Estimates for ideal, clean interfaces

According to estimated r²SCAN+rVV10, Nb(110) with a ScGe₂(010) overlayer has a separation work of 4.36 J/m^2.

At the estimated r²SCAN+rVV10 level, Zr₂Ni(101) with a CuAu₃(100) overlayer shows a separation work of 3.83 J/m^2.

At the estimated r²SCAN+rVV10 level, TiS₃(001) with an AlB2-type YSi₂(101̄0) overlayer (remark: this method failed a lab check: work of separation) shows a separation work of 0.35 J/m^2.

According to estimated r²SCAN+rVV10, a film of Be(0001) on rock salt-type VN(001) (remark: this method has passed no lab check, and failed one on pairs that react) has an ideal work of separation (W_sep) of 1.65 J/m^2.

According to estimated r²SCAN+rVV10, P-3m1 SiTe2(0001) on Cmcm Hf3AlN(001) has a separation work of 2.3 J/m^2.

At the estimated r²SCAN+rVV10 level, FeP₂(001) with an Au(111) overlayer (remark: this method failed a lab check: work of separation) shows a separation work of 2.17 J/m^2.

According to estimated r²SCAN+rVV10, Pm-3m CoGa(110) on Fm-3m NiSi2(110) has a separation work of 2.69 J/m^2.

At the estimated r²SCAN+rVV10 level, Fd-3m ZrMo2(111) on P63/mmc C(0001) shows a separation work of 1.22 J/m^2.